# Properties predicted by machine learning for possibly hypothetical materials (not simulated directly)

YSc3O6 (Ia-3, #206), neutral vacancy on the O sublattice, oxygen chemical potential at its upper limit
functional: ML-r2SCAN
formation energy: 6.88 eV

Ba7Co12Be12 (R-3m, #166), neutral vacancy on the Be sublattice, beryllium chemical potential at its upper limit
functional: ML-r2SCAN
formation energy: 0.93 eV

Sr2YNbO6 (Fm-3m, #225), neutral vacancy on the O sublattice, oxygen chemical potential at its upper limit
functional: ML-r2SCAN
formation energy: 6.61 eV

ordered BaZn0.5Cd0.5 (Amm2, #38), neutral vacancy on the Ba sublattice, barium chemical potential at its upper limit
functional: ML-r2SCAN
formation energy: 1.55 eV